# Values estimated by a neural network for real and hypothetical materials

Formula, Functional, Remark, Conduction band offset (barrier for electrons) [eV]
a-Al₀.₈P₀.₂O₁.₇/InGaP₂ insulator-semiconductor interface, ML-r2SCAN with hybrid band edges, a learned potential made the glass; this method failed a lab check, 2.97
a-Ta₀.₇Mg₀.₃O₂.₀₅/Si insulator-semiconductor interface, ML-r2SCAN with hybrid band edges, a learned potential made the glass; this method failed a lab check, 0.93
a-La₂Si₂O₇/GaSb insulator-semiconductor interface, ML-r2SCAN with hybrid band edges, a learned potential made the glass; this method failed a lab check, 3.02
amorphous Al0.7Nd0.3O1.5 on 4H-SiC, ML-r2SCAN with hybrid band edges, a learned potential made the glass; this method failed a lab check; 4f levels left out, 0.89
amorphous Sc0.6P0.4O1.9 on GaN, ML-r2SCAN with hybrid band edges, a learned potential made the glass; this method failed a lab check, 3.14
amorphous Al0.7Hf0.3O1.2N0.3 on monolayer WSe2, ML-r2SCAN with hybrid band edges, a learned potential made the glass; this method failed a lab check, 1.38
a-Mg₀.₇Al₀.₃O₁.₁₅/4H-SiC insulator-semiconductor interface, ML-r2SCAN with hybrid band edges, a learned potential made the glass; this method failed a lab check, 0.28
a-B₀.₈La₀.₂O₁.₅/InGaAs₂ insulator-semiconductor interface, ML-r2SCAN with hybrid band edges, a learned potential made the glass; this method failed a lab check, 4.34
a-Nd₀.₆Tb₀.₄O₀.₉₁N₀.₃₉/InP insulator-semiconductor interface, ML-r2SCAN with hybrid band edges, a learned potential made the glass; this method failed a lab check; 4f levels left out, 1.51
a-Ge₀.₆Ga₀.₄O₁.₈/GaN insulator-semiconductor interface, ML-r2SCAN with hybrid band edges, a learned potential made the glass; this method failed a lab check, 0.82
amorphous Hf0.9Sr0.1O1.38N0.35 on 4H-SiC, ML-r2SCAN with hybrid band edges, a learned potential made the glass; this method failed a lab check, 0.40
a-Be₀.₆Hf₀.₄O₁.₄/InGaP₂ insulator-semiconductor interface, ML-r2SCAN with hybrid band edges, a learned potential made the glass; this method failed a lab check, 2.54